# Approximate values from a learned model for real and hypothetical materials (not first-principles results)

* Ag1 O1 S1 Sc1 [Pmc21]: ML-DFT (r2SCAN) energy offset between the first and second valence bands 0.19 eV